Formula  Space group  System  Functional  Remark  Result
Sr2AlSb(OH)12  P-3  -  ML-HSE06  -  predicted E_gap 5.72 eV
La₅S₂As  Pbam  -  ML-r2SCAN+rVV10  -  predicted E_gap 0.00 eV
ScGe(010) with a NiAl(110) overlayer  -  -  ML-r2SCAN+rVV10  this method failed a lab check  W_sep 2.23 J m-2
Be₂SSe  I4̄2d  substitutional Li impurity at the Be site (Li_Be)  ML-HSE06  further charges may be stable  E(0/1-) - E_VBM 0.53 eV
La₃CSe₂  Fddd  -  ML-vdW-DF3-opt2  -  formation energy -1.48 eV per atom
melt-quenched amorphous Ti₀.₃₈Hf₀.₃₄La₀.₁₅Si₀.₁₃O₁.₉₃  -  -  ML-r2SCAN with HSE06's shift  a learned potential made the glass; this method failed a lab check  predicted Tauc bandgap Eg 4.39 eV
amorphous Mo50Si38Zr12 oxide  -  -  ML-r2SCAN+rVV10  a learned potential made the glass  formation energy -2.66 eV per atom
HoSeF  Pnma  -  ML-r2SCAN  -  shear elastic modulus 32.1 GPa